A fitted model's guesses for real and hypothetical materials.

[ML-r²SCAN] Y3MgIr4 (space group P4/mmm): Drude plasma frequency = 5.52 eV
[ML-HSE06 + spin-orbit coupling] junction between In0.3125Al0.6875As0.125P0.875 and Zn0.75Mg0.25Se grown on InP(110) (remark: this method failed a lab check): valence band offset ΔEv (positive if lower in Zn0.75Mg0.25Se) = 0.59 eV
[ML-r²SCAN+rVV10] P63/mmc PtSn(10-10) on Pnma ZrPtGe(100) (remark: this method failed a lab check): work of interfacial separation = 3.01 J/m^2
[ML-HSE] K2GeSe3 (space group P-1), Sb at the Ge position (remark: further charges may be stable): acceptor ionization energy (-/0) = 1.56 eV
[ML-r²SCAN] Mg7SrO8 (space group P4/mmm), (110) surface: surface formation energy = 0.74 J/m^2
[ML-r²SCAN] amorphous W83Y9P8 (remark: a learned potential made the glass; the modulus is about 15% above a fully relaxed glass's): E-modulus = 178 GPa
[ML-r²SCAN] Pd, dilute Te impurity: impurity solution energy relative to its pure element = -0.84 eV
[ML-r²SCAN] TiC/CdZnTe2(001): areal energy density of the interface = 0.86 J/m^2
[ML-r²SCAN] MoTiB (space group Pnma): Drude plasma frequency = 4.05 eV
[ML-r²SCAN+U] Mn15O16 (space group P4/mmm), (101) surface: surface formation energy = 1.08 J/m^2
[ML-r²SCAN] VIn14 (space group P4_2/mnm): Drude plasma frequency = 3.98 eV
[ML-r²SCAN] NiCr2O4 (space group Fd-3m), Cr–Ni antisite pair, charge: 0: formation energy of a close antisite pair = 2.16 eV
[ML-r²SCAN] YGa2 (118) (space group I4_1/amd): workfunction = 3.98 eV
[ML-r²SCAN] LaThTe6 (031) (space group Amm2): r2SCAN-calculated hydrogen adsorption energy ΔE_H = 0.15 eV
[ML-r²SCAN+U] Co3Pa(BO3)4 (space group C2): formation energy = -2.36 eV atom⁻¹
[ML-HSE] amorphous Ga11Si6Te83 (remark: a learned potential made the glass): predicted band gap excluding tail states = 1.27 eV
[ML-r²SCAN+rVV10 with HSE06 band edges] GaP(100)/SrUO4(01-12) interface: valence band offset ΔEv (positive if lower in SrUO4) = 2.68 eV
[ML-r²SCAN] Co2NiPd (space group P4/mmm): formation energy = 0.03 eV atom⁻¹
[ML-r²SCAN] Y2ZnPdO6 (space group P2_1/c) (remark: without LO-TO splitting): highest-frequency Γ mode without LO–TO splitting = 622 cm^-1
[ML-r²SCAN] MnAl2SeS3 (space group P1): high-frequency relative permittivity = 4.85
[ML-r²SCAN+rVV10] amorphous Ta48La41Hf11 oxide (remark: a learned potential made the glass): formation energy E_f = -3.46 eV atom⁻¹
[ML-r²SCAN] MgSb2H2F14 (space group Pnma): me* = 0.89 m_e
[an ML model of the study of a defect (r²SCAN+rVV10, against HSE06's band edges)] Ba3Al2P4 (space group Pnma), K interstitial (remark: further charges may be stable): ΔEf of the defect at midgap under optimal growth conditions for its formation = 1.40 eV
[an ML model of a dielectric-dependent hybrid + spin-orbit coupling] junction between β-In0.25Ga1.75O3 and β-AlGaO3 grown on β-Al0.25Ga1.75O3(001) (remark: this method failed a lab check): conduction band offset ΔEc (positive if lower in β-In0.25Ga1.75O3) = 1.11 eV